monoclinic Gd3BiO6 (gadolinium bismuth oxide) [C2/m] was studied in ML-DFT-r2SCAN, where its hole mass equals 1.50 m_e.